Surrogate-model predictions

At the surrogate HSE06 hybrid DFT level, a Na_i-Cr_i pair in quartz (SiO2) (P3221) shows a pair binding energy (Fermi level in the middle of the gap, energy released on pairing) of -0.52 eV.